IrTi on amorphous Al2O3 with 7 O/nm² between them by ML-r²SCAN (remark: a learned potential made the glass; this method failed a lab check) → effective work function 4.69 eV
TaV3O6 (space group R3), neutral Ta vacancy defect (Va_Ta), Ta-rich growth conditions by ML-r²SCAN → formation energy 3.59 eV
FeSbO4 (space group Cmcm) by ML-PBEsol+U → static dielectric constant 15.1
Zr7GeS4O16(PO4)8 (space group P1) by ML-HSE06 → predicted band gap 5.89 eV
orthorhombic LaYO3 (001)/tetragonal CdZnTe2 (100) [zincblende (110)] heterointerface by ML-r²SCAN+rVV10 with HSE06 band edges → valence offset (film less substrate) -1.89 eV
ZrHfAlOx glass (Zr:Hf:Al = 40:33:27) by ML-r²SCAN+rVV10 (remark: a learned potential made the glass) → Young's modulus 146 GPa
NbFeSbPO8 (space group P-6m2) by ML-r²SCAN+U → bulk modulus 116 GPa
MgPO4 (space group C2/c) by ML-HSE06 → electronic permittivity 2.57
Rb2CsRhF6 (space group Fm-3m) by ML-HSE06 → electronic permittivity 2.22
Cu2MgGeTe2S2(100) surface (space group P1) by ML-r²SCAN → surface energy 0.39 J/m²
MgZn2Mn3O8 (space group P1) by ML-r²SCAN+U → predicted band gap 0.81 eV
Mo(110) on CaF2(110) (fluorite structure) by ML-r²SCAN+rVV10 (remark: this method failed a lab check) → work of separation 0.65 J/m²
LiSc2TiGaSn3O13 (space group P6_3/mmc) by ML-r²SCAN → static dielectric constant 19.6
Cs2NaCe3Sc3O15 (space group P-1) by ML-r²SCAN+rVV10 → predicted band gap 1.07 eV
Sr2PdRu3P4 (space group P-4m2) by ML-r²SCAN → plasma frequency 3.51 eV
monolayer HfSe2 on Nb(110) by ML-r²SCAN+rVV10 → unrelaxed work of separation 1.80 J/m²
BiCdO2H (space group P2_1/m) by ML-r²SCAN+rVV10 → bulk modulus 43.5 GPa
TiAlSiOx glass (Ti:Al:Si = 56:35:9) by ML-r²SCAN (remark: a learned potential made the glass) → formation energy -2.97 eV/atom
La2Lu3ScTe9 (space group P2_1/m) by ML-r²SCAN → static dielectric constant 19.6
TaN5 (space group P2_1/m), Ta vacancy hopping, ion charge: 3, path: the easiest by ML-HSE06 on a learned potential's paths → migration barrier 2.36 eV
(IO)(PF6) (space group P2_1) by ML-r²SCAN+rVV10 → shear modulus 8.2 GPa
Ga–Ge–Si glass (13 at.% Ga, 47 at.% Ge and 40 at.% Si) by ML-r²SCAN+rVV10 (remark: a learned potential made the glass) → Young's modulus 97 GPa
Cu7Ge(110) surface (space group Fm-3m) by an ML model of the study of adsorption in HSE06 (starting from r²SCAN+rVV10's structures) → adsorption energy of CO by HSE06 -0.83 eV
MnSi12Ni3Pd9 (space group I-42m) by ML-r²SCAN → plasma frequency 3.32 eV